Estimates from a network trained on simulations.

When tetragonal ordered ZnTe₀.₂₅Se₀.₅S₀.₂₅ in I4̄2m, #121 is calculated with ML-r²SCAN, the binding energy of the hole polaron is 24 meV.
We ran ML-r²SCAN on orthorhombic ZnMoTeO₆ in P2₁2₁2, #18 and found that its binding energy of the hole polaron is 286 meV.
When hexagonal Sc₃MgAlS₇ in P6₃, #173 is calculated with ML-r²SCAN, the binding energy of the hole polaron is 72 meV.
When orthorhombic YSi₂N₃ in Cmcm, #63 is calculated with ML-r²SCAN, the binding energy of the hole polaron is 93 meV.
When monoclinic ordered CuAlTe₀.₅S₁.₅ in C2, #5 is calculated with ML-r²SCAN, the binding energy of the hole polaron is 26 meV.
When monoclinic ordered CuAl₀.₅Ga₀.₅TeSe in C2, #5 is calculated with ML-r2SCAN+rVV10 and r2SCAN, the binding energy of the hole polaron is 8 meV.
We ran ML-r²SCAN on monoclinic Ca₂Si₅N₈ in Cc, #9 and found that its binding energy of the hole polaron is 284 meV.
We ran ML-r²SCAN on MgPdSeO6 in P-31c and found that its binding energy of the hole polaron is 222 meV.
When monoclinic Sb₃Si₂P₄ in P2₁/c, #14 is calculated with ML-r²SCAN, the binding energy of the hole polaron is 4 meV.
We ran ML-r²SCAN on Ag2CdSiSe2O2 in P21/c and found that its binding energy of the hole polaron is 64 meV.
We ran ML-r²SCAN on Tl12In2Sb12Te13S21 in P213 and found that its binding energy of the hole polaron is 33 meV.
We ran ML-r2SCAN+rVV10 and r2SCAN on AlZnRhS4 in Cmc21 and found that its binding energy of the hole polaron is 29 meV.
When CdZnSSe in R3m is calculated with ML-r2SCAN+rVV10 and r2SCAN, the binding energy of the hole polaron is 32 meV.
When rhombohedral MgBi₂Se₄ in R3̄m, #166 is calculated with ML-r2SCAN+rVV10 and r2SCAN, the binding energy of the hole polaron is 26 meV.
We ran ML-r²SCAN on CsSbN2 in Pbca and found that its binding energy of the hole polaron is 143 meV.
When trigonal K₂SnAs₂S₆ in P3̄, #147 is calculated with ML-r2SCAN+rVV10 and r2SCAN, the binding energy of the hole polaron is 76 meV.
When CaTiWO6 in P312 is calculated with ML-r²SCAN, the binding energy of the hole polaron is 354 meV.
When B4Sb2S9 in C2/c is calculated with ML-r2SCAN+rVV10 and r2SCAN, the binding energy of the hole polaron is 52 meV.
When BaCoH5 in Pna21 is calculated with ML-r²SCAN, the binding energy of the hole polaron is 212 meV.
When orthorhombic AsO₂ in P2₁2₁2₁, #19 is calculated with ML-r2SCAN+rVV10 and r2SCAN, the binding energy of the hole polaron is 277 meV.
We ran ML-r2SCAN+rVV10 and r2SCAN on cubic Tl₃NbSe₄ in I4̄3m, #217 and found that its binding energy of the hole polaron is 30 meV.
We ran ML-r²SCAN on tetragonal CaAl₂O₄ in P4₁22, #91 and found that its binding energy of the hole polaron is 395 meV.
We ran ML-r²SCAN on orthorhombic MgSc₂O₄ in Imma, #74 and found that its binding energy of the hole polaron is 319 meV.
When monoclinic ordered Zn₀.₁₈₇₅Cd₀.₇₅Hg₀.₀₆₂₅Se in C2/c, #15 is calculated with ML-r²SCAN, the binding energy of the hole polaron is 28 meV.
We ran ML-r²SCAN on monoclinic Li₃AlH₆ in P2₁/c, #14 and found that its binding energy of the hole polaron is 352 meV.
When monoclinic Mg₂ZnO₃ in Cc, #9 is calculated with ML-r²SCAN, the binding energy of the hole polaron is 337 meV.
When triclinic K₄Na₄MnZnP₄ in P1̄, #2 is calculated with ML-r2SCAN+rVV10 and r2SCAN, the binding energy of the hole polaron is 82 meV.
We ran ML-r²SCAN on Ca2InSbO6 in R3 and found that its binding energy of the hole polaron is 345 meV.
When triclinic Li₇Cd₂Fe₇Se₁₅S in P1̄, #2 is calculated with ML-r2SCAN+rVV10 and r2SCAN, the binding energy of the hole polaron is 35 meV.
When Sr2BiSbO6 in C2/m is calculated with ML-r2SCAN+rVV10 and r2SCAN, the binding energy of the hole polaron is 181 meV.
When rhombohedral BaMg₂V₂O₈ in R3̄, #148 is calculated with ML-r²SCAN, the binding energy of the hole polaron is 323 meV.
When GaTaO4 in I41/amd is calculated with ML-r²SCAN, the binding energy of the hole polaron is 298 meV.